{"formula": "Ge₃MoN₄", "sg": "No. 187", "xc": "ML-r2SCAN+rVV10", "predicted band gap [eV]": 0.00}
{"formula": "Hf₃Ba₈Sb₄O₂₄", "sg": "No. 65", "xc": "ML-r2SCAN", "predicted band gap [eV]": 3.94}
{"formula": "CaCuGe2", "sg": "P21/m", "xc": "ML-r2SCAN", "predicted band gap [eV]": 0.00}
{"formula": "Hf₃MgN₄", "sg": "No. 139", "xc": "ML-r2SCAN", "predicted band gap [eV]": 0.00}
{"formula": "Mo₂V₂O₁₁", "sg": "No. 1", "xc": "ML-r2SCAN+rVV10", "predicted band gap [eV]": 1.67}
{"formula": "RbMgFeP₂O₈", "sg": "No. 14", "xc": "ML-r2SCAN+U", "predicted band gap [eV]": 2.87}
{"formula": "Al₂Mg₃B₃N₇", "sg": "No. 11", "xc": "ML-r2SCAN+rVV10", "predicted band gap [eV]": 3.14}
{"formula": "Nb₂HfCa₂KTlO₁₀", "sg": "No. 4", "xc": "ML-r2SCAN", "predicted band gap [eV]": 2.44}